Estimates for ideal, clean interfaces

SnSe(100) [Pnma] with a hexagonal Sc5Ge3(10-11) overlayer by surrogate r²SCAN+rVV10 (remark: this method failed a lab check: work of separation) => W_sep 1.42 J m-2